None of the values below was calculated or measured; each is a machine-learned estimate of what the named method would yield. Some random noise has been added.

Using ML-estimated r2SCAN, we find that the relaxed work of separation (cost per unit area of detaching the film, with the impurity on the more favourable face) for an interface holding 1.9 atoms/nm² of aluminum between Ir(111) and Pd<sub>2</sub>Si(11-21) (Fe2P type) (remark: not checked against measurements) is 3.0 J m⁻².
Applied to boron at an interstitial site held at a vacancy decorated with one As on adjacent substitutional sites in diamond cubic Si, ML-estimated HSE06 gives the interstitial detachment energy (cost of moving the added interstitial far from the cluster, all species neutral) as about 6.7 eV.
In the ML-estimated HSE06 description of the (Sn_Ge + Fe_Ge) complex in quartz-type GeO₂, the binding energy of the complex (positive = bound) for neutral defects is about 0.8 eV.
System: the Ag(001)/Nb<sub>2</sub>O<sub>5</sub>(111) (B-type pentoxide type) junction incorporating an amount of boron equivalent to 0.92 ML (remark: this method failed a lab check: a work of adhesion's change between two substrates); functional: ML-estimated r2SCAN+rVV10; film-substrate work of separation (including relaxation, with the impurity remaining on the surface where it is more stable): 1.18 J m⁻².
Question: For niobium at an interstitial site in the interfacial region of YRh/Si(111) (remark: an idealized interface), what is the interface segregation energy (referenced to the dopant inside the semiconductor, negative if the best interface site attracts it) in ML-estimated r2SCAN? Answer: -2.5 eV.
At the ML-estimated r2SCAN level, the segregation energy (best interface site versus semiconductor bulk, negative values favour pile-up) for bismuth on a host lattice site at the Yb (fcc)/Ge(111) interface (remark: an idealized interface) is about -2.6 eV.
The ML-estimated r2SCAN number for the dopant segregation energy (best interface site relative to the semiconductor interior, negative if the interface is preferred) of a substitutional magnesium atom in the interfacial region of Zn/Si(111) (remark: an idealized interface) is -1.73 eV.
ML-estimated r2SCAN energy of segregation (dopant at the optimal interface site minus dopant in the semiconductor) for the TiIr (relaxed from COD 1523519)/Si(100) heterointerface hosting the iron interstitial (remark: an idealized interface): -2.5 eV.
Here the binding energy Eb (energy released on pairing) for neutral pair from neutral constituents for an In substitutional on Si adjacent to Co in an interstitial position (In_Si–Co_i) in zinc-blende SiGe (long-range-ordered alloy) is given by ML-estimated HSE06 as 1.22 eV.
Checked the ML-estimated r2SCAN+rVV10 relaxed work of separation (impurity left on the energetically preferred surface) for the Au(111)-on-MoB(112) (α-MoB type) interface carrying boron impurities at 3.5e14 cm⁻² (remark: this method has passed no lab check, and failed one on pairs that react) and got 2.6 J m⁻².
The short answer is that the ML-estimated HSE06 E$_{bind}$ (> 0 is attractive) for neutral pair from neutral constituents for the Co–In complex (Co$_{Mo}$–In$_{Mo}$) in 2H-MoS$_{2}$ (P6$_{3}$/mmc) is about 0.7 eV.
Estimated impurity-modified work of separation for Sr-ended SrHfO<sub>3</sub>(101) (orthorhombic perovskite type) covered first with oxygen at an areal density of 4.5 nm^-2 and then with Pt(001) (remark: this method failed a lab check: a work of adhesion's change between two substrates) (ML-estimated r2SCAN+rVV10): 1.6 J m⁻².
[ML-estimated HSE06] The association energy (isolated defects minus complex) for neutral defects for the (Cu_{Zn}–N_{i}) defect complex in ZnTe (zinc telluride) is 1.07 eV.
